Task: estimate the ML-r2SCAN+rVV10 result for the Pt3Sn (111)/1L-PtTe2 contact.
Answer: unrelaxed work of adhesion 1.4 J/m²

Task: estimate the ML-r²SCAN result for W3Ru [Pm-3n].
Answer: elastic shear modulus 136 GPa

Task: estimate the ML-r2SCAN+rVV10 result for CuMg2GaTe4 [I-42m].
Answer: direction-averaged phonon thermal conductivity of the isotopically pure crystal at room temperature from the Boltzmann transport equation with r2SCAN 7 W/m-K

Task: estimate the ML-r²SCAN result for LiAlSn2C3 [No. 36].
Answer: r2SCAN electronic dielectric constant 8

Q: What does ML-r2SCAN+rVV10 with HSE06 band edges give for Al2O3 (0001) [R-3c] covered by MgTiO3 (01-12) [R-3]?
A: The hole barrier from MgTiO3 into Al2O3 is 0.2 eV.

Q: What does ML-r2SCAN+rVV10 give for Li4Mg4In3Ga [P3]?
A: The bulk modulus B is 40 GPa.

Q: What does an ML model of the study of adsorption in HSE06 (starting from r2SCAN's structures) give for the (111) surface of PtInSn [F-43m]?
A: The E_ad of H using HSE06 is 0.0 eV.

Q: What does ML-r2SCAN+rVV10 give for amorphous Ti59Pb27Hf14 oxide (remark: a learned potential made the glass)?
A: The density is 6.2 g/cm^3.

Task: estimate the ML-r²SCAN result for the (111) surface of Ti6CGe2 [C2/m].
Answer: vacuum work function 3.8 eV

Q: What does ML-r2SCAN+U give for the (01-18) surface plane of RaTc3V2O8(OH)2 [No. 166] (from the bulk band edges)?
A: The ionisation energy is 4.4 eV.

Task: estimate the ML-r2SCAN+rVV10 result for CoB (001) [Pnma] on a NdCuS2 (110) [P2_1/c] substrate (remark: this method failed a lab check).
Answer: interface separation energy 1.7 J/m²

Q: What does ML-r²SCAN give for tusionite (MnSn(BO3)2)?
A: The bulk modulus B is 151 GPa.

Task: estimate the ML-r2SCAN+rVV10 result for MoP4 [No. 59].
Answer: elastic shear modulus 106 GPa

Q: What does ML-r2SCAN+U give for the (-111) surface plane of Ba24NiMo7O48 [No. 1] (from the bulk band edges)?
A: The ionisation energy is 4.1 eV.

Task: estimate the ML-r²SCAN result for K2ThSn2F10 [No. 146].
Answer: CBM effective mass 1.9 m0

Q: What does ML-r2SCAN+rVV10 with HSE06 band edges give for Pm-3m SrTl(110) on Fm-3m Rb2Te(110), fit 2 (remark: this method failed a lab check)?
A: The barrier height Φ_Bn is 0.4 eV.

Q: What does ML-r²SCAN give for Cd3Pd on amorphous SiO2 (remark: a learned potential made the glass; this method failed a lab check)?
A: The effective work function (EWF) is 3.8 eV.

Task: estimate the ML-r2SCAN+rVV10 result for glassy SiBLaOxNy (Si:B:La = 75:16:9, O:N = 76:24) (remark: a learned potential made the glass).
Answer: Young's modulus E 86 GPa

Task: estimate the ML-r²SCAN result for Zr2Au4GeIn3 [P-3m1].
Answer: ΔE_f -0.4 eV atom⁻¹

Q: What does ML-r²SCAN give for Ca2Ir2Zn [No. 71]?
A: The elastic shear modulus is 40 GPa.

Task: estimate the ML-RPBE result for the (0001) surface plane of Sc8Pt3Ga [No. 166].
Answer: H adsorption energy (RPBE) -0.8 eV

Task: estimate the ML-r²SCAN result for CuHgSI [Pna21].
Answer: r2SCAN electronic dielectric constant 7.4

Task: estimate the ML-r2SCAN+rVV10 result for bilayer TaNbTe4 (remark: this method failed a lab check).
Answer: separation work 0.38 J/m²

Task: estimate the ML-r2SCAN+rVV10 result for glassy Ge0.2As0.18Te0.16Se0.46 (remark: a learned potential made the glass).
Answer: ΔE_f -0.1 eV atom⁻¹